ML-DFT (r2SCAN) gives CsSbF<sub>6</sub> (R-3, #148) a vibrational free energy at 1000 K of -357 meV/atom.

ML-r2SCAN+rVV10 gives CoSiSe (P2<sub>1</sub>/c, #14) a vibrational free energy at 1000 K of -273 meV/atom.

ML-DFT (r2SCAN) gives SrMg<sub>2</sub>As<sub>2</sub> (P-3m1, #164) a vibrational free energy at 1000 K of -380 meV/atom.

ML-DFT (r2SCAN) gives Ti2Sb (I4/mmm) a vibrational free energy at 1000 K of -367 meV/atom.

ML-DFT (r2SCAN) gives Sr<sub>6</sub>Sc<sub>3</sub>In<sub>2</sub>Ga<sub>4</sub>Pt<sub>3</sub> (P6/mmm, #191) a vibrational free energy at 1000 K of -493 meV/atom.

ML-DFT (r2SCAN) predicts that NaRu<sub>2</sub>O<sub>3</sub>F<sub>3</sub> (P1, #1) has a vibrational free energy at 1000 K of -235 meV/atom.

ML-DFT (r2SCAN) gives Ba<sub>2</sub>P<sub>2</sub>O<sub>7</sub> (P-1, #2) a vibrational free energy at 1000 K of -212 meV/atom.

ML-r2SCAN+U gives UGeO<sub>4</sub> (I4<sub>1</sub>/a, #88) a vibrational free energy at 1000 K of -217 meV/atom.

ML-r2SCAN+U+rVV10 predicts that Rb<sub>3</sub>SnCl<sub>5</sub> (I4/mcm, #140) has a vibrational free energy at 1000 K of -532 meV/atom.

ML-DFT (r2SCAN) gives MnSi4Tc6Pd3Pt2 (Fm-3m) a vibrational free energy at 1000 K of -343 meV/atom.

ML-DFT (r2SCAN) gives TiAc<sub>6</sub>Ge<sub>6</sub> (P4<sub>3</sub>32, #212) a vibrational free energy at 1000 K of -512 meV/atom.

ML-DFT (r2SCAN) gives CaAl2SiO6 (C2/c) a vibrational free energy at 1000 K of -148 meV/atom.

ML-r2SCAN+rVV10 gives Y(OH)2Cl (P21/m) a vibrational free energy at 1000 K of -111 meV/atom.

ML-DFT (r2SCAN) predicts that SrCdGa<sub>6</sub>B<sub>2</sub>O<sub>14</sub> (P1, #1) has a vibrational free energy at 1000 K of -188 meV/atom.

ML-DFT (r2SCAN) predicts that CsAg<sub>6</sub>BiTe<sub>6</sub> (R-3, #148) has a vibrational free energy at 1000 K of -600 meV/atom.

ML-DFT (r2SCAN) gives Cu2MgSiS4 (I-42m) a vibrational free energy at 1000 K of -315 meV/atom.

ML-DFT (r2SCAN) gives LaC<sub>2</sub>ClO<sub>6</sub> (C2/c, #15) a vibrational free energy at 1000 K of -180 meV/atom.

ML-r2SCAN+U gives BaMgMn4F12 (C222) a vibrational free energy at 1000 K of -310 meV/atom.

ML-r2SCAN+rVV10 predicts that MgZn<sub>3</sub>Cd<sub>2</sub>Te<sub>6</sub> (P6<sub>3</sub>/mmc, #194) has a vibrational free energy at 1000 K of -508 meV/atom.

ML-r2SCAN+U gives LaSmCr<sub>2</sub>O<sub>8</sub> (I-4m2, #119) a vibrational free energy at 1000 K of -235 meV/atom.

ML-DFT (r2SCAN) predicts that CrPt2K6 (P-31m) has a vibrational free energy at 1000 K of -563 meV/atom.

ML-r2SCAN+rVV10 gives MgSrTe2 (Cm) a vibrational free energy at 1000 K of -495 meV/atom.

ML-DFT (r2SCAN) gives Mn<sub>2</sub>Sn<sub>3</sub> (P4<sub>1</sub>32, #213) a vibrational free energy at 1000 K of -483 meV/atom.

ML-r2SCAN+rVV10 gives MgCdP<sub>2</sub>S<sub>6</sub> (C2, #5) a vibrational free energy at 1000 K of -309 meV/atom.